Crystal	Space group	Case	Functional	Remark	Result
triclinic GeB4O7(012) slab	P-1	-	ML-r2SCAN meta-GGA	-	IP 7.02 eV
triclinic Cs2SnP2Se6	P1	-	ML-r2SCAN+rVV10	-	CBM effective mass 1.10 m₀
tetragonal TiCo2	I4/mmm	neutral cobalt monovacancy (V_{Co}), Co-rich	ML-r2SCAN meta-GGA	-	ΔEf 1.60 eV
Sc6Nb14Ni16Ge9	Imm2	-	ML-r2SCAN meta-GGA	-	predicted energy band gap 0.00 eV
Ga–Ge–As–Te glass (35 at.% Ga, 19 at.% Ge, 11 at.% As and 35 at.% Te)	-	-	ML-r2SCAN with HSE06's shift	a learned potential made the glass; this method failed a lab check	predicted Tauc band gap 0.75 eV
YGe/Ga2AsP(110)	-	-	ML-r2SCAN with HSE06 band edges	this method failed a lab check	φBn 0.98 eV
film of FeAs2(101) (Pnnm) on Ca2Si(100) (Pnma)	-	-	ML-r2SCAN+rVV10 with HSE06 band edges	-	valence band discontinuity ΔEv (positive if higher in FeAs2) -0.23 eV
LaPd5/Ga2AsP(001)	-	-	ML-r2SCAN with HSE06 band edges	this method failed a lab check	φBn 1.16 eV
cubic Ba2ErSbO6	Fm-3m	-	ML-r2SCAN meta-GGA	without LO-TO splitting	top zone-centre optical mode 773 cm^-1
As–Sb–Te glass (14 at.% As, 18 at.% Sb and 68 at.% Te)	-	-	ML-r2SCAN+D3	a learned potential made the glass	energy of formation 0.06 eV per atom
Ge–As–Se glass (49 at.% Ge, 19 at.% As and 32 at.% Se)	-	-	ML-r2SCAN+rVV10	a learned potential made the glass	mass density 4.88 g/cm³
monoclinic Pd2GeAsS2(001) slab	P21	-	an ML model of the study of adsorption in HSE06+D4 (starting from r2SCAN's structures)	-	HSE06+D4 adsorption energy of sulfur 0.44 eV
orthorhombic LaZn2VN4	Pmn21	-	ML-r2SCAN meta-GGA	-	high-frequency relative permittivity 7.57
InSe monolayer in contact with Pt3Sn(111)	-	-	ML-r2SCAN+rVV10 with HSE06 band edges	this method failed a lab check	φBn 0.63 eV
Mo3Ir on amorphous ZrO2	-	-	ML-r2SCAN meta-GGA	a learned potential made the glass; this method failed a lab check	gate electrode EWF 4.13 eV
monoclinic C5H5ClCuB2O3	C2/c	-	ML-r2SCAN+rVV10	-	hole effective mass mp* 10.8 m₀